Output of a DFT surrogate for possibly hypothetical materials:

| formula | functional | remark | E_form [eV atom⁻¹] |
|---|---|---|---|
| amorphous Si56Pb33Ti11 oxide | ML-r²SCAN+rVV10 | a learned potential made the glass | -2.62 |